{"compound": "Ba3Ni4Al7", "space_group": "C2/m", "method": "ML-r2SCAN", "plasmonic quality −ε1/ε2 at 633 nm": 0.23}